* Rb₄TmSeS₄ (P4bm): ML-r2SCAN and r2SCAN+rVV10 static relative permittivity 7.0
* MAX-phase Ti₂AlN(0001)/trigonal BaMg₂P₂(0001): ML-r2SCAN+rVV10 (remark: this method failed a lab check) work of separation W_sep 2.06 J m-2
* In₉Ga₂Bi (Im3̄m): ML-PBEsol + SOC intrinsic resistivity at 300 K 21.9 micro-ohm cm
* Pd₂Ge on top of AlGaN₂(101̄0): ML-r2SCAN interface energy 2.13 J m-2
* ZrGe₃₉C₄₀(010) surface (Cm): an ML model of the study of adsorption in HSE06 (starting from r2SCAN's structures) H adsorption energy (HSE06) -1.13 eV
* amorphous Ge25Sb16Si11S48: ML-r2SCAN+D3 (remark: a learned potential made the glass) formation energy -0.28 eV atom⁻¹
* CoGa₃ on top of InAs(110): ML-r2SCAN with HSE06 band edges (remark: this method failed a lab check) Schottky barrier to the conduction band -0.40 eV
* β-Al0.75Ga1.25O3/β-Al1.25Ga0.75O3 on β-Al1.25In0.5Ga0.25O3(001): an ML model of a dielectric-dependent hybrid + SOC (remark: this method failed a lab check) conduction band offset (second layer relative to the first layer) 0.46 eV
* ErYTeS₂ (Pnma): ML-r2SCAN shear modulus 31.7 GPa
* Cu₁₇Pb₂ (R3̄m), neutral lead vacancy defect (VPb), Pb-rich limit: ML-r2SCAN E_form 1.19 eV
* K3Fe(PO4)2 (P-3m1), K and P on each other's sites, charge: 0: ML-r2SCAN+U close anti-site pair energy 6.72 eV
* Ga₅Co₁₅Ge₄Pt₁₆ (P4/m): ML-r2SCAN predicted VBM–CBM gap 0.00 eV
* Bi3TaO7 (C2221), (130) surface: ML-r2SCAN ionisation energy 5.21 eV
* (FLi₄)₂RhCl₄·2H₂O (P4₂/mnm): ML-HSE06 predicted VBM–CBM gap 2.61 eV
* MgSiO3 (P21): ML-r2SCAN high-frequency dielectric constant 2.40
* β-KBiS₂(101̄1)/zircon-type ZrSiO₄(110) heterojunction: ML-r2SCAN+rVV10 with HSE06 band edges valence band offset (film relative to the substrate) 3.31 eV
* Sr₄Nb₂O₉(100) surface (Pbcn): ML-r2SCAN+U γ_surf 0.87 J m-2
* fcc platinum, Ni at infinite dilution: ML-r2SCAN solution energy relative to the elemental solute -0.39 eV
* pyrite-type PdAs₂(100) on a cubic Li₂Te(110) substrate, fit 3: ML-r2SCAN+rVV10 with HSE06 band edges (remark: this method failed a lab check) Schottky barrier to the conduction band 1.72 eV
* Mg₅TeSe₄(301) surface (I4/mmm): ML-r2SCAN γ_surf 0.37 J m-2
* KNaCl2 (R-3m), (10-17) surface: ML-r2SCAN ionisation energy 6.44 eV
* rhombohedral NaHoS₂(101̄4)/cubic SrTiO₃(110) heterojunction: ML-r2SCAN+rVV10 with HSE06 band edges (remark: 4f levels left out) valence band offset (film relative to the substrate) 1.88 eV
* Zr₃N₂H(101̄2) surface (P3̄m1): an ML model of the study of adsorption in HSE06+D4 (starting from r2SCAN's structures) OH adsorption energy (HSE06+D4) -2.02 eV
* amorphous P6S81Se13: ML-r2SCAN (remark: a learned potential made the glass) total dielectric constant (electronic + ionic) 5.13
* lead(IV) sulfide (I4/mcm), Pb_S–S_Pb double antisite, charge: 0: ML-r2SCAN+rVV10 close anti-site pair energy 2.80 eV
* Cu₃In (C2/c), Cuᵢ diffusion, path: the easiest: ML-r2SCAN on a learned potential's paths migration barrier 0.06 eV
* Rb2Cd2TeO6 (C2/m): ML-r2SCAN+rVV10 shear modulus 31.0 GPa
* La₂Zr₂Bi₂P (I4/mmm): ML-r2SCAN+rVV10 formation energy per atom -1.08 eV atom⁻¹
* Eu₄GeBi₂ (I4̄2d): ML-r2SCAN+rVV10 shear modulus 23.0 GPa
* Na2Tb2Cd2SiS8 (Pmn21), Si on Na's site, in the growth that favours it most: ML-r2SCAN with HSE06 band edges (remark: further charges may be stable) formation energy ΔEf with the Fermi level at the center of the bandgap 1.65 eV
* R-3m Ti5Al2C3(0001) on R-3m CsICl2(11-20): ML-r2SCAN+rVV10 (remark: this method failed a lab check) work of separation W_sep 3.02 J m-2
* La5CoBi2 (Pbam): ML-HSE06 predicted VBM–CBM gap 0.00 eV